These calculated values have been blurred a little, so none is exact

formula  space group  system  theory  remark  result
GaP  -  vanadium hopping between interstitial positions, q = 0, unpaired electrons: 5  approximate DFT (r2SCAN)  -  migration barrier (in all three dimensions) 0.88 eV
fcc Rh  -  substitutional Cr on the Rh sublattice diffusing with a Rh vacancy  approximate r2SCAN  -  energy barrier for diffusion (excluding formation) (in all three dimensions) 1.64 eV
SiC  -  interstitial He atoms carrying total charge 0, 4H  approximate r2SCAN  -  migration barrier (within the (0 0 1) plane) 2.73 eV
In0.5Ga0.5As, with In and Ga in alternate (001) planes (the real alloy is mostly random)  -  Ta in interstitial configuration [+2], unpaired electrons: 1  approximate r2SCAN  The search reached its limit of time before it had tried every likely hop, so a lower path is likelier than usual  migration barrier (within the (0 0 1) plane) 1.08 eV
ZnS  -  Ca_Zn + V_Zn complex carrying total charge -2, zinc-blende  approximate HSE06  The r2SCAN search in 216 sites also met a path whose top is at only about 1.3 eV  migration energy (in all three dimensions) 1.14 eV
SnO  P4/nmm  B migration by the interstitial mechanism, tetragonal, charge +1  approximate r2SCAN  r2SCAN's barrier changed by +0.57 eV from the smaller supercell to the larger, so it may not be converged in the cell's size  long-range migration barrier (within the (0 0 1) plane) 1.41 eV
monoclinic ZrO2  -  N_O + V_O complex in charge state +1  approximate r2SCAN  -  energy barrier for diffusion (excluding formation) (within the (1 0 0) plane) 2.08 eV
AlN  P63mc  -1 state of interstitially diffusing H, wurtzite  approximate r2SCAN  -  activation energy for migration (along [0 0 1]) 2.1 eV